Estimates for ideal, clean interfaces

{"formula": "SrRuO3(100) on Al(110)", "xc": "surrogate r²SCAN+rVV10", "work of separation [J/m²]": 2.83}